Estimates, from a fitted model

compound | ML-estimated lattice constant c [Å]
rhombohedral B<sub>2</sub>Mo<sub>3</sub>O<sub>12</sub> (R-3c, no. 167) is 9.5
Hf0.06Zr0.94B2 (P6/mmm) is 3.89
tetragonal CaCu<sub>9</sub>Si<sub>4</sub> (I4/mcm, no. 140) is 9.4
rhombohedral Bi<sub>6</sub>O<sub>12</sub>W (R-3, no. 148) is 10.5
tetragonal Cu<sub>0.766</sub>K<sub>0.0154</sub>Ag<sub>0.2416</sub>In<sub>1.008</sub>Te<sub>1.969</sub> (I-42d, no. 122) is 13.5
hexagonal Al<sub>3</sub>Eu<sub>10</sub>Ru<sub>7</sub> (P6<sub>3</sub>/mcm, no. 193) is 8.4
tetragonal Al<sub>3</sub>BaPt (I4mm, no. 107) is 10.6
Ba2CaCu2S2O2 (I4/mmm) is 16.8
hexagonal Al<sub>2</sub>Ba<sub>5</sub>ClIrO<sub>13</sub>Sc<sub>2</sub> (P6<sub>3</sub>/mmc, no. 194) is 14.5
tetragonal AuCaGa<sub>2</sub>Zn (I4/mmm, no. 139) is 11.6
rhombohedral CoTi<sub>0.8</sub>Ge<sub>0.2</sub>O<sub>3</sub> (R-3, no. 148) is 13.2
tetragonal Au<sub>2</sub>CeOs<sub>2</sub> (I4/mmm, no. 139) is 10.2
VNbSIr (P63/mmc) is 10.6
tetragonal Co<sub>2</sub>SbV (I4/mmm, no. 139) is 6.6
hexagonal Ho<sub>6</sub>N<sub>2</sub>Ru (P-62m, no. 189) is 5.5
tetragonal Fe<sub>2</sub>O<sub>8</sub>PTa (P4<sub>2</sub>/mnm, no. 136) is 7.6